Estimates, from a fitted model

Columns: ML-estimated band gap [electron-volts]; ML-estimated Debye θ [K]
Ni11Sb6O26 | 2.77 519
Gd1.84Bi0.16O3 | 4.65 366
ErAs2BiO8 | 3.74 369
NaLi0.29Rb0.71S | 3.42 276
AgZnAsS3 | 2.12 235
Cu4As2Br3 | 1.71 189
orthorhombic Ba3As3BrO10 [Pca21] | 4.65 303
CsYGeS4 | 3.26 211
Mo0.95Ta0.05Se2 | 1.46 251
Li4BaSe2.88Te0.12 | 3.31 292
In8Te9.69S5.31 | 1.24 177
K2Sn0.98Ge0.02Au2S4 | 2.77 142
NdP2BiO8 | 4.42 389
InBi2Se4Cl | 1.12 178
Na0.5K0.5F | 10.53 396
Ca0.66NiC0.34O3 | 1.41 451